Learned estimates of DFT results for known or invented materials (not calculations).

Task: estimate the ML-HSE result for CaZrO3 (R-3).
Answer: estimated bandgap 6.41 eV

Q: What does ML-HSE give for Sc8V7O28(NO4) (I-42m)?
A: The estimated bandgap is 4.03 eV.

Q: What does ML-HSE give for C2H4CuN8O2 (P-1, no. 2)?
A: The estimated bandgap is 3.71 eV.

Task: estimate the ML-HSEsol result for Sc3Cu3PRhS10 (I-42m, no. 121).
Answer: estimated bandgap 1.76 eV